Machine-learning estimates for possibly hypothetical materials:

When SrPtTeO6 (P312) is calculated with ML-DFT-r2SCAN, the highest piezoelectric d constant for shear deformation is 5.7 pC/N.